Estimates for ideal, clean interfaces

* spinel Co3O4 (110)/monoclinic Pb2O3 (100): ML-estimated r²SCAN+rVV10 work of separation 1.34 J/m²
* MgO (001) (rock salt type) with a Ca (111) overlayer: ML-estimated r²SCAN+rVV10 (remark: this method failed a lab check: a work of adhesion's change between two substrates) work of separation 0.33 J/m²
* cubic V3Sb (100)/β-Mo2N (001): ML-estimated r²SCAN+rVV10 work of separation 3.75 J/m²
* P21/m PbTi3O7(001) on C2221 Y3TaO7(110): ML-estimated r²SCAN+rVV10 work of separation 2.09 J/m²
* tetragonal Ni3P (110)/half-Heusler LiAlSi (100): ML-estimated r²SCAN+rVV10 (remark: this method failed a lab check: work of separation) work of separation 2.62 J/m²
* cubic Sr3SnO (100)/cubic ScAl3 (100): ML-estimated r²SCAN+rVV10 work of separation 1.4 J/m²
* tetragonal Mo2B (101)/fcc Ag (111): ML-estimated r²SCAN+rVV10 work of separation 2.69 J/m²
* MoB2 (01−12) (rhombohedral MoB2 type) with a Rh (001) overlayer: ML-estimated r²SCAN+rVV10 (remark: this method has passed no lab check, and failed one on pairs that react) work of separation 4.84 J/m²